P3Pd9Th3V4 (Pnma) by ML-r²SCAN => B/G ratio 2.38
AgPdY2 (Pmc21) by ML-r²SCAN => Drude plasma energy (maximum over directions) 3.53 eV
Ir4PtZn8 (I4/mmm) by ML-r²SCAN => C66 56.2 GPa
Ag2CdSiS4 (I-42m), at 300 K by ML-r²SCAN => 50% quantile of the κ_L-weighted phonon frequency distribution 29.0 cm-1